Estimates from a network trained on simulations for real and hypothetical materials.

## Fm-3m Ca(100) on P4mm BaTiO3(100)
ML-r²SCAN+rVV10 with HSE06 band edges results
remark: this method failed a lab check
electron barrier height: -0.03 eV

## PbBi2Te3Se (space group Pca21, No. 29)
ML-r2SCAN meta-GGA results
bulk modulus B: 25.0 GPa

## film of monoclinic MgGeO3(010) on rhombohedral RbYS2(0001)
ML-r²SCAN+rVV10 results
remark: this method failed a lab check
ideal work of separation: 0.23 J m-2

## EuNb8O14 (space group Pbam, No. 55)
ML-DFT (PBEsol) results
shear modulus μ: 98 GPa

## ZnScMoS4 (space group Imma, No. 74), Mo vacancy
ML-r²SCAN with HSE06 band edges results
remark: further charges may be stable
(1-/0) charge transition level above the VBM: 0.63 eV

## ML Bi2Se3 on a ZrC(100) electrode
ML-r²SCAN+rVV10 results
work per unit area to rigidly separate the interface: 0.57 J m-2

## R-3c Cr2O3(01-12) on Ia-3 In2O3(100)
ML-r²SCAN+rVV10 results
remark: this method failed a lab check
ideal work of separation: 1.64 J m-2

## BaLaFeO4 (space group I4mm), at 300 K
ML-r²SCAN+U results
phonon thermal conductivity of the isotopically pure crystal: 3.8 W/m·K

## monolayer GaS on ZrSiSe
ML-r²SCAN+rVV10 results
work per unit area to rigidly separate the interface: 0.25 J m-2

## junction between InxAl1−xN (x = 0.125) and GaN on a (0001) In0.125Ga0.875N substrate
ML-HSE06 + SOC results
remark: this method failed a lab check
barrier height for electrons going from In0.125Al0.875N to GaN: -0.67 eV

## Si15As9Sb14Se62 glass (at.%)
ML-r²SCAN+D3 results
remark: a learned potential made the glass
formation energy per atom: -0.26 eV/atom

## glassy Fe83Nb6P11 (at.%)
ML-r2SCAN meta-GGA results
remark: a learned potential made the glass
gravimetric density: 7.45 g/cm³

## Ba2CeTiN4 (space group P4mm, No. 99)
ML-r2SCAN meta-GGA results
ε_inf: 8.2

## Li3Ca3Pa3Sn2S18 (space group Pnnm, No. 58)
ML-r²SCAN+rVV10 results
mh*: 1.89 m_e

## Pb2ZnSi2O7 (space group Fddd, No. 70)
ML-r2SCAN meta-GGA results
ε_inf: 3.80

## Fr2UO2S2 (space group C2/m, No. 12), temperature: 300
ML-r²SCAN+rVV10 results
isotopically pure average lattice thermal conductivity at room temperature (r2SCAN, BTE): 1.63 W/m·K

## ML SnO on a Sn(100) electrode
ML-r²SCAN+rVV10 results
work per unit area to rigidly separate the interface: 0.36 J m-2

## K2PdSnSe4(1 1 1) (space group P-1, No. 2)
ML-r2SCAN meta-GGA results
VBM depth below vacuum: 4.69 eV

## In0.625Al0.375As/In0.125Ga0.875As0.3125Sb0.6875 on GaSb(001)
ML-HSE06 + SOC results
remark: this method failed a lab check
barrier height for holes going from In0.625Al0.375As to In0.125Ga0.875As0.3125Sb0.6875: -0.57 eV

## film of orthorhombic MoO3(100) on triclinic In4Sn3O12(001)
ML-r²SCAN+rVV10 results
remark: this method failed a lab check
ideal work of separation: 0.42 J m-2

## AlVO4 (space group P-1, No. 2), Se replacing O
ML-HSE06 hybrid DFT results
remark: further charges may be stable
(1-/0) charge transition level above the VBM: 4.44 eV

## TiBeGa (space group Pmm2, No. 25)
ML-r2SCAN meta-GGA results
formation energy per atom: -0.44 eV/atom

## HfO2–BaO glass (94 mol% HfO2, 6 mol% BaO)
ML-r2SCAN meta-GGA results
remark: a learned potential made the glass
dielectric constant κ (static): 18.4

## Ba3Mg3Sc2Ga4Au6 (space group P-3m1)
ML-r2SCAN meta-GGA results
electron-phonon resistivity at 300 K: 62 μΩ cm

## NaLiGeCl6 (space group P-1)
ML-HSE06 hybrid DFT results
estimated VBM–CBM gap: 4.25 eV

## junction between LaxBi1−xScO3 (x = 0.5) and YxBi1−xScO3 (x = 0.5) on a (001) BaSnO3 substrate
an ML model of a dielectric-dependent hybrid + SOC results
remark: this method failed a lab check
barrier height for electrons going from La0.5Bi0.5ScO3 to Y0.5Bi0.5ScO3: 0.33 eV

## ML MoSSe (S side down) on a Nb2CS2 electrode
ML-r²SCAN+rVV10 with HSE06 band edges results
remark: this method failed a lab check
electron barrier height: 1.20 eV

## KCuScS3 (space group Cmcm, No. 63)
ML-HSE06 hybrid DFT results
estimated VBM–CBM gap: 0.00 eV

## TaCoAsPt(1 1 1) (space group Fm-3m, No. 225)
ML-r2SCAN meta-GGA results
electron work function: 4.96 eV

## orthorhombic SiB3(010)/cubic RbI(110) heterojunction
ML-r²SCAN+rVV10 with HSE06 band edges results
barrier height for holes going from SiB3 to RbI: 1.62 eV

## KLiHfTe3 (space group P21/m, No. 11)
ML-r2SCAN meta-GGA results
r2SCAN high-frequency relative permittivity: 7.47

## Ga2SiO5 (space group P-1, No. 2)
ML-HSE06 hybrid DFT results
ε_inf: 3.29